Neural-network predictions for materials that may not exist (not calculations).

[ML-r2SCAN+rVV10 with HSE06 band edges] Cu₂HgSiS₄(010) covered by Sr₃SnO(100) (remark: this method failed a lab check): φBn = 0.47 eV
[ML-r2SCAN+rVV10 with HSE06 band edges] trigonal Si₃N₄(101̄0) covered by Nb₅Te₄(110) (remark: this method failed a lab check): φBn = 3.85 eV
[ML-r2SCAN+rVV10 with HSE06 band edges] Sr₂ZnN₂(001) covered by Ag₃Sn(001), fit 2 (remark: this method failed a lab check): φBn = 0.96 eV
[ML-r2SCAN+rVV10 with HSE06 band edges] ScAlN₂(100) [wurtzite (11-20)] covered by Au(110) (remark: this method failed a lab check): φBn = 2.77 eV
[ML-r2SCAN+rVV10 with HSE06 band edges] ZnAl₂Se₄(100) covered by Ir₃Ge₇(100) (remark: this method failed a lab check): φBn = 1.65 eV
[ML-r2SCAN+rVV10 with HSE06 band edges] ScTaO₄(010) covered by Ag₂F(011̄1) (remark: this method failed a lab check): φBn = 2.64 eV
[ML-r2SCAN+rVV10 with HSE06 band edges] Fm-3m GdSb(100) on F-43m InAs(110) (remark: this method failed a lab check; 4f levels left out): φBn = -0.34 eV
[ML-r2SCAN+rVV10 with HSE06 band edges] MgGeAs₂(001) covered by PtTe(0001) (remark: this method failed a lab check): φBn = 0.97 eV
[ML-r2SCAN+rVV10 with HSE06 band edges] NdScO₃(101) covered by LuS(100) (remark: this method failed a lab check; 4f levels left out): φBn = 1.26 eV
[ML-r2SCAN+rVV10 with HSE06 band edges] SrTiO₃(110) covered by TiAl(110) (remark: this method failed a lab check): φBn = 0.08 eV
[ML-r2SCAN+rVV10 with HSE06 band edges] Ba₂SnO₄(001) covered by Gd₂BiO₂(001) (remark: this method failed a lab check; 4f levels left out): φBn = 0.32 eV
[ML-r2SCAN+rVV10 with HSE06 band edges] LaOF(001) covered by TiTe₂(0001) (remark: this method failed a lab check): φBn = 4.56 eV